Machine-learning estimates, not calculations

Task: estimate the ML-estimated DFT-r2SCAN result for diffusion of interstitial antimony in anatase TiO2 [I4_1/amd, no. 141] (singly negative).
Answer: migration barrier 1.05 eV

Task: estimate the ML-estimated DFT-r2SCAN result for diffusion of interstitial antimony in tetragonal SnO [P4/nmm, no. 129] (triply positive).
Answer: migration barrier 1.12 eV

Q: What does surrogate DFT-HSE06 give for diffusion of interstitial rhenium in corundum Al2O3 [R-3c, no. 167] (triply positive)?
A: The migration barrier is 3.78 eV.

Task: estimate the ML-DFT-r2SCAN result for vacancy-assisted diffusion of substitutional nickel on zinc sites in zinc-blende ZnSe [F-43m, no. 216] (doubly negative).
Answer: migration barrier 1.4 eV